Estimates, from a fitted model

Keep in mind that the ML-estimated Poisson's ratio of ErAlSiO5 is 0.26.
Students should remember that GeC1.017B0.0105Hg0.0045 (P63mc, #186) has an ML-estimated Poisson's ratio ν of 0.08.